{"compound": "AlGaAs (Al content 50%)/In0.4375Al0.5625As0.375P0.625 heterostructure on a (001) GaAs substrate", "method": "ML-HSE06 with spin–orbit coupling", "remark": "this method failed a lab check", "hole barrier from the first layer into the second [eV]": 0.3}